Machine-learning estimates, not calculations

With surrogate HSE06, we obtain for interstitial Cr next to interstitial Si in Si2N2O (space group Cmc21) (remark: shallow levels aren't counted) a distance of the +1/0 level below the conduction band of 3.2 eV.
Calculations on the nearest-neighbour configuration of Ca on the Zr sublattice and the Zr monovacancy in monoclinic ZrO2 with surrogate HSE06 (remark: shallow levels aren't counted) yield a E_C − ε(0/-2) of 3.68 eV.